Estimates from a network trained on simulations for known or invented materials (not calculations).

Calculations on an In0.3125Ga0.6875As0.5625Sb0.4375/In0.5625Al0.0625Ga0.375As heterostructure, strained to Zn0.125Cd0.875Se (001) with ML-HSE06+SOC yield an estimated E_g(In0.3125Ga0.6875As0.5625Sb0.4375) of 0.350 eV.